Estimates for ideal, clean interfaces

Calculations on P-3m1 CaMg2Bi2(0001) on P63/m Ca5P3O12F(0001) with estimated r2SCAN+rVV10 yield a work of separation of 0.95 J/m².
With estimated r2SCAN+rVV10, we obtain for tetragonal AgAlS₂(101) on top of cubic CaF₂(110) a work of separation of 0.73 J/m².
Calculations on orthorhombic Ni₃B(010) on top of hexagonal Nb₃S₄(112̄0) with estimated r2SCAN+rVV10 yield a work of separation of 2.54 J/m².
With estimated r2SCAN+rVV10, we obtain for Pnma SrCaSi(001) on P63/mmc Sc2O2S(0001) a work of separation of 0.76 J/m².
With estimated r2SCAN+rVV10, we obtain for Pmna PdP2O6(010) on Pnma Ca2SiO4(100) a work of separation of 0.54 J/m².
Calculations on orthorhombic Hf₃AlN(010) on top of cubic NbIr₃(110) with estimated r2SCAN+rVV10 yield a work of separation of 5.56 J/m².
With estimated r2SCAN+rVV10, we obtain for Pnma Ni2Si(100) on P6/mmm YbSi2(10-11) a work of separation of 3.01 J/m².
With estimated r2SCAN+rVV10, we obtain for Im-3m W(110) on P21/m NbSe3(10-1) a work of separation of 1.95 J/m².
Calculations on tetragonal Rb₂HgO₂(101) on top of tetragonal CsAgO(110) with estimated r2SCAN+rVV10 yield a work of separation of 0.46 J/m².
With estimated r2SCAN+rVV10, we obtain for TiSi₂(001) [Cmcm] on top of trigonal SrMg₂Sb₂(101̄1) (remark: this method failed a lab check: work of separation) a work of separation of 0.82 J/m².
Calculations on tetragonal WSi₂(001) on top of cubic LaMg₂(111) with estimated r2SCAN+rVV10 yield a work of separation of 3.16 J/m².
Calculations on hexagonal PtSb(101̄0) on top of tetragonal BaNb₄O₆(001) with estimated r2SCAN+rVV10 yield a work of separation of 0.93 J/m².